Q: What does ML-r2SCAN with HSE06 band edges give for a tellurium atom occupying an arsenic lattice site in PtAs₂ (platinum diarsenide) (Pa-3) (remark: further charges may be stable)?
A: The transition level ε(1+/0) measured from the VBM is 0.6 eV.

Q: What does ML-r2SCAN with HSE06 band edges give for a missing indium atom in ordered In₀.₅Al₀.₅Te (I-42d) (remark: further charges may be stable)?
A: The transition level ε(1+/0) measured from the VBM is 0.1 eV.